Properties predicted by machine learning for possibly hypothetical materials:

| formula | method | remark | result |
|---|---|---|---|
| SrTiO3/KTa0.75Nb0.25O3 on KNbO3(001) | an ML model of a dielectric-dependent hybrid+SOC | this method failed a lab check | CBO (KTa$_{0.75}$Nb$_{0.25}$O$_3$ − SrTiO$_3$) -0.25 eV |
| Zn0.375Cd0.625Se/In0.25Ga0.75As0.6875Sb0.3125 on Zn0.875Cd0.125Se(001) | ML-HSE06+SOC | this method failed a lab check | VBO (Zn$_{0.375}$Cd$_{0.625}$Se − In$_{0.25}$Ga$_{0.75}$As$_{0.6875}$Sb$_{0.3125}$) -1.23 eV |